Crystal & Symmetry & Case & Theory & Remark & Result \\
\hline
Hf3Ti2Ni2 & Cmmm & - & ML-r2SCAN & - & shear modulus 45.4 GPa \\
ZnCdSe (Zn content 43.75%)/Al$_{0.9375}$Ga$_{0.0625}$As$_{0.8125}$Sb$_{0.1875}$ on a (001) AlP substrate & - & - & ML-HSE06 + spin-orbit coupling & this method failed a lab check & valence band discontinuity ΔE$_{v}$ (positive if higher in Zn$_{0.4375}$Cd$_{0.5625}$Se) -0.74 eV \\
β-Al$_{1.25}$In$_{0.25}$Ga$_{0.5}$O$_{3}$/β-(In$_{0.125}$Ga$_{0.875}$)$_{2}$O$_{3}$ on a (001) β-Ga$_{2}$O$_{3}$ substrate & - & - & an ML model of a dielectric-dependent hybrid + spin-orbit coupling & this method failed a lab check & valence band discontinuity ΔE$_{v}$ (positive if higher in β-Al$_{1.25}$In$_{0.25}$Ga$_{0.5}$O$_{3}$) -0.23 eV \\
tetragonal Cs$_{3}$Hg$_{2}$Cl$_{7}$ (cesium mercury chloride) & I4/mmm & - & ML-r²SCAN+rVV10 & - & effective mass of holes 0.95 m_0 \\
monoclinic BiSb$_{3}$Te$_{6}$ & P2$_{1}$/m & - & ML-r²SCAN+rVV10 & - & effective mass of holes 0.57 m_0 \\
ZnS(001)–TiSi interface & - & - & ML-r2SCAN & - & interfacial energy 0.27 J/m^2 \\
α-Pt$_{2}$Si(100)/cubic LiCl(100) & - & - & ML-r²SCAN+rVV10 with HSE06 band edges & this method failed a lab check & φ$_{Bn}$ 4.50 eV \\
fcc Ag(110)/tetragonal TeO$_{2}$(101) & - & - & ML-r²SCAN+rVV10 with HSE06 band edges & this method failed a lab check & φ$_{Bn}$ 1.22 eV \\
rhombohedral Li$_{4}$Ca$_{3}$PbCl$_{12}$ (lithium calcium lead chloride) & R$\bar{3}$m & calculated at 300 K & ML-r2SCAN & - & lattice thermal conductivity without isotope scattering 0.92 W m⁻¹ K⁻¹ \\
triclinic SrTa$_{2}$F$_{12}$ (strontium tantalum fluoride) & P$\bar{1}$ & - & ML-r²SCAN and r²SCAN+rVV10 & - & high-frequency dielectric constant ε$_{∞}$ 2.30 \\
monoclinic AcB$_{11}$N$_{12}$ & Cm & - & ML-r2SCAN & - & clamped-ion permittivity ε$_{∞}$ computed with the r2SCAN functional 4.09 \\
monoclinic bismuth selenide & C2/m & manganese interstitial defect (Mn$_{\mathrm{i}}$), in the growth regime where the defect forms most readily & ML-r²SCAN+rVV10 with HSE06 band edges & further charges may be stable & formation energy for E$_{F}$ in the middle of the band gap -0.11 eV \\
Sr3HfMgSi3O12 & P21/m & (101) surface, from the bulk band edges & ML-r2SCAN & - & E$_{vac}$ − E$_{VBM}$ 6.22 eV \\
cubic RhGe$_{2}$ (rhodium germanide) & Fm$\bar{3}$m & (110) face & ML-r2SCAN & - & WF 4.70 eV \\
rhombohedral zinc metagermanate & R$\bar{3}$ & lithium substitutional on zinc (Li$_{\mathrm{Zn}}$) & ML-r²SCAN with HSE06 band edges & further charges may be stable & (-1/0) level relative to the valence band maximum 0.92 eV \\
KPrGeTeS2 & P3m1 & (11-20) surface & ML-r²SCAN+rVV10 & - & E$_{surf}$ 0.61 J/m^2 \\
trigonal Mg$_{2}$In$_{2}$Se$_{5}$ (magnesium indium selenide) & P$\bar{3}$m1 & - & ML-r²SCAN and PBEsol+U & - & static k value 12.8 \\
tetragonal ordered Mg$_{0.5}$Zn$_{0.5}$S & I$\bar{4}$2d & sulfur on the zinc site (S$_{\mathrm{Zn}}$) & ML-DD-RSH-CAM & further charges may be stable & (0/+1) level relative to the valence band maximum 1.39 eV \\
monoclinic ZnSc$_{2}$SnN$_{4}$ (zinc scandium tin nitride) & Pc & - & ML-r²SCANh & - & static k value 12.1 \\
rhombohedral CdAlAsSe & R3m & lithium substitutional on cadmium (Li$_{\mathrm{Cd}}$) & ML-HSE06 & further charges may be stable & (-1/0) level relative to the valence band maximum 0.33 eV \\
Li3As2N3 & P3m1 & - & ML-HSE06 & - & E$_{f}$ -0.31 eV/atom \\
Pt(111) in contact with TiSi-ended Ti$_{5}$Si$_{3}$(10$\bar{1}$1) & - & - & ML-r²SCAN+rVV10 & this method failed a lab check & ideal work of separation 5.05 J/m^2 \\
6H-SiC(000$\bar{1}$)–MgAg interface & - & - & ML-r2SCAN & - & interfacial energy 1.86 J/m^2 \\
tetragonal Pb$_{3}$ZrO$_{5}$ (lead zirconium oxide) & P4/nmm & (100) face & ML-r²SCAN+rVV10 & - & E$_{vac}$ − E$_{VBM}$ 4.85 eV \\
rhombohedral NiTiO$_{3}$(10$\bar{1}$1)/rhombohedral ZnTiO$_{3}$(10$\bar{1}$4) interface & - & - & ML-r²SCAN+rVV10 with HSE06 band edges & - & valence band discontinuity ΔE$_{v}$ (positive if higher in NiTiO$_{3}$) 0.79 eV \\
cubic TmMg(110)/cubic ZrO$_{2}$(111) & - & - & ML-r²SCAN+rVV10 with HSE06 band edges & this method failed a lab check; 4f levels left out & φ$_{Bn}$ 0.65 eV \\
amorphous Al$_{0.69}$Pb$_{0.31}$O$_{0.897}$N$_{0.299}$ & - & - & ML-r2SCAN & a learned potential made the glass & zero-frequency dielectric constant 13.4 \\
amorphous As35Si14Se37Te14 & - & - & ML-r²SCAN+D3 & a learned potential made the glass & energy of formation -0.09 eV/atom \\
amorphous Ge$_{15}$Se$_{27}$S$_{58}$ & - & - & ML-r²SCAN+rVV10 & a learned potential made the glass & Young's modulus of elasticity 11.1 GPa \\
K6Sn2O7 & P21/c & - & ML-HSE06 & - & estimated E$_{g}$ 3.79 eV \\
rhombohedral K$_{12}$BiTa$_{3}$O$_{16}$ (potassium bismuth tantalum oxide) & R3m & (11$\bar{2}$0) face & ML-r2SCAN & - & E$_{surf}$ 0.43 J/m^2 \\
orthorhombic K$_{13}$Ta$_{3}$B$_{2}$S$_{9}$O$_{8}$(110) surface & Cmc2$_{1}$ & from the bulk band edges & ML-HSE06 & - & E$_{vac}$ − E$_{VBM}$ 4.90 eV \\